Surrogate-model predictions

Formula, Case, Functional, Binding energy (positive if they attract) (Sb_Ga(+2) + H_i(+1) → Sb_Ga–H_i(+3)) [eV]
wurtzite GaN, complex of a Sb atom occupying a Ga site and a H interstitial, ML-estimated HSE06, -0.93